Surrogate-model predictions

{"compound": "CoSi2(111) (Fm-3m)/CuGaSe2(101) (I-42d)", "method": "surrogate r²SCAN+rVV10", "remark": "this method failed a lab check: work of separation", "W_sep [J/m²]": 1.32}
{"compound": "BaPd(010) (Cmcm)/Nb3Si2(100) (P4/mbm)", "method": "surrogate r²SCAN+rVV10", "W_sep [J/m²]": 1.67}
{"compound": "TiSi2(010) (Cmcm)/Na2Te(110) (Fm-3m)", "method": "surrogate r²SCAN+rVV10", "remark": "this method failed a lab check: work of separation", "W_sep [J/m²]": 0.94}
{"compound": "MnPd(110) (P4/mmm)/V2O5(001) (P21/m)", "method": "surrogate r²SCAN+rVV10", "remark": "this method failed a lab check: work of separation", "W_sep [J/m²]": 1.89}
{"compound": "PtSb(10-11) (P63/mmc)/W(100) (Im-3m)", "method": "surrogate r²SCAN+rVV10", "W_sep [J/m²]": 4.26}
{"compound": "Nb2C(201) (Pnma)/Ti3AlC(100) (Pm-3m)", "method": "surrogate r²SCAN+rVV10", "W_sep [J/m²]": 4.54}
{"compound": "TaB2(0001) (P6/mmm)/CuGaS2(101) (I-42d)", "method": "surrogate r²SCAN+rVV10", "remark": "this method failed a lab check: work of separation", "W_sep [J/m²]": 2.65}
{"compound": "Pd3Sn(110) (Pm-3m)/WC(10-10) (P-6m2)", "method": "surrogate r²SCAN+rVV10", "W_sep [J/m²]": 3.62}